# ML estimates for known or invented materials

ML-DFT (r2SCAN) run on cubic Cr₂CaSi₂₀ (F4̄3c) finished: estimated band gap Eg = 0.00 eV
ML-r²SCAN+rVV10 run on Ta7Te12 (C2/m) finished: estimated band gap Eg = 0.00 eV
ML-hybrid DFT (HSE06) run on Zn2GaPN4 (P6322), (0001) surface, from the bulk band edges finished: ionization potential = 5.84 eV
ML-DFT (r2SCAN) run on amorphous Mg94Si6 oxide (remark: a learned potential made the glass) finished: dielectric constant κ (static) = 9.6
ML-r²SCAN+rVV10 run on Nd2CuSbSe5 (Pnma) finished: isotope-pure κph at room temperature, averaged over directions (BTE, r2SCAN) = 0.90 W/m·K
ML-DFT (r2SCAN) run on CaScCF (P2) finished: G-modulus = 49.0 GPa
ML-r²SCAN with HSE06 band edges run on monoclinic ordered MgSiAs₀.₅P₁.₅ (C2), C_As center, at the chemical potential limit most favorable to the defect (remark: further charges may be stable) finished: defect formation energy with EF halfway between the VBM and CBM = 2.31 eV
ML-DFT (r2SCAN) run on tetragonal Ta₂Ti (P4₂/mnm), V_Ti⁰ center, at the Ti-rich extreme finished: defect formation energy = 2.86 eV
ML-r²SCAN+U run on monoclinic CrP₄O₁₁ (P2₁/c) finished: formation energy from the elements = -2.32 eV/atom
ML-r²SCAN with HSE06 band edges run on rhombohedral Sc₄Sr₃O₉ (R3̄m), Sr_Sc center, at the chemical potential limit most favorable to the defect (remark: further charges may be stable) finished: defect formation energy with EF halfway between the VBM and CBM = 0.72 eV
ML-DFT (r2SCAN) run on triclinic Bi₃ZnZrSb₃O₁₅ (P1̄) finished: electron effective mass m* = 0.89 m₀
ML-DFT (r2SCAN) run on Rh in Cu at 900 K finished: ΔG_seg (bulk → GB) = -0.13 eV